Estimates, from a fitted model

For each compound: ML-estimated index of refraction; ML-estimated Debye temperature [K]
LiLuCr₄O₈ (F-43m, #216) is 2.17 535
Ti₂H₈S₃I₂O₁₂ is 1.84 277
P213 Rb2Sr2Mn3O12 is 1.96 278
ZnO₀.₉₅S₀.₀₅ is 1.97 420
Ni7Ge3O12F2 is 1.95 544
CuMoH₂O₅ (P2₁/c, #14) is 1.91 350
NH₄CaF₃ is 1.43 405
YInFe₂SiO₇ is 1.93 472